Neural-network predictions for materials that may not exist (not simulated directly):

1. orthorhombic CsIrMgF₆ in Imma, no. 74: ML-r2SCAN+U (remark: without LO-TO splitting) top optical phonon 606 cm-1
2. Rb2MgTi7Al2O19 in P21/c: ML-r2SCAN (remark: without LO-TO splitting) top optical phonon 931 cm-1